| formula | space group | method | hole eff. mass [m_0] |
|---|---|---|---|
| K₂As₂Se₃O | #1 | ML-r2SCAN+rVV10 | 2.7 |
| C₁₆H₁₄N₄PbO₆S₄ | #2 | ML-r2SCAN+rVV10 | 7 |
| Cs₂NaPO₄ | #166 | ML-r²SCAN | 7 |
| Ba(IO3)3·2H2O | P-1 | ML-r2SCAN+rVV10 | 9 |